Surrogate-model predictions

compound, theory, remark, W_sep [J/m2]
Fm-3m LuS(100) on R-3m B6O(01-12), estimated r²SCAN+rVV10, this method failed a lab check: work of separation, 2.8
Al(111) on In2O3(01−12) (corundum structure), estimated r²SCAN+rVV10, this method failed a lab check: a work of adhesion's change between two substrates, 2.1
trigonal NiTe2(0001)/hexagonal WN(0001) junction, estimated r²SCAN+rVV10, -, 2.3
cubic Mo3Si(111)/trigonal Pr2O2S(0001) junction, estimated r²SCAN+rVV10, this method failed a lab check: work of separation, 2.3